Rough figures, taken from calculations and perturbed at random.

Q: What is the approximate HSE06 hybrid DFT binding energy (positive if they attract) (between neutral defects) for the Ti-Y pair (TiAl–YAl) in corundum (aluminum oxide)? A: 0.1 eV.
Approximate HSE06 hybrid DFT predicts the valence band offset (In0.5Ga0.5As less InP) for the junction between the In<sub>0.5</sub>Ga<sub>0.5</sub>As layer and the underlying (001)-oriented InP to be 0.43 eV.
The approximate r2SCAN+rVV10 with HSE06 band edges functional places the electron barrier from the lower sheet into the upper for SnSb2Te4 on Bi2Te2S (remark: unreliable, as it has next to no gap) at about -0.05 eV.
Next is HfO<sub>2</sub> covered by largely disordered BaTi, with 2 interfacial O atoms per nm² (remark: a learned potential made the glass; doubtful), where approximate r2SCAN with HSE06 band edges puts the hole barrier at about 4.2 eV.
In the approximate r2SCAN meta-GGA description of Al replacing Ge or Si at the interface between Si<sub>0.5</sub>Ge<sub>0.5</sub> and the Si(001) substrate (1.69·10¹⁴ at./cm²) (remark: the alloy is an ordered stand-in), the segregation energy (from the interior of Si) is about -0.36 eV.
Q: What is the approximate r2SCAN meta-GGA lowest energy found relative to the nearest pair (charge 0, 5.44 Å apart) for the Ga-P pair (GaCd–PTe) in zinc-blende cadmium telluride? A: 0.39 eV.
In the approximate r2SCAN+rVV10 description of tetragonal Nb<sub>21</sub>S<sub>8</sub>(110)/fcc Pd(111), the work of separation is about 5.30 J/m².
Within approximate r2SCAN meta-GGA, the transition level above valence band (0/-1) for the Ti-Y pair (TiHf–YHf) in o-hafnia (Pca2<sub>1</sub>) comes to about 0.37 eV.
